Surrogate-model predictions

## P3121 GaPO4(10-12) on F-43m BeS(110)
ML-r2SCAN+rVV10 results
work of separation: 1.07 J/m²